Rough figures, taken from calculations and perturbed at random

formula & space group & case & method & remark & result \\
\hline
tetragonal SnO$_2$ (tin dioxide) & P4$_2$/mnm & diffusion of tin-site lanthanum via tin vacancies, rutile, q = -5 & approximate HSE & The guest and the vacancy have formal charges of one sign, so they may repel, and be kept together only by the definition & energy barrier for migration along [0 0 1] 3.48 eV \\
monoclinic Ga$_2$O$_3$ (gallium oxide) & C2/m & diffusion of gallium-site titanium via gallium vacancies, β-phase, q = -2 & approximate r²SCAN & - & energy barrier for migration along [0 1 0] 2.47 eV \\